A fitted model's guesses (not simulated directly).

At the ML-HSE06 + SOC level, the Ga0.8125In0.1875As/Ga0.9375In0.0625As heterojunction (substrate: Hg0.3125Mg0.6875S(110)) (remark: this method failed a lab check) shows a conduction band step from In0.1875Ga0.8125As to In0.0625Ga0.9375As of 0.07 eV.

At the ML-HSE06 level, interstitial nitrogen (N_i) in SrSi7N10 (space group Pc, monoclinic) (remark: further charges may be stable) shows an E(0/-) - E_VBM of 2.61 eV.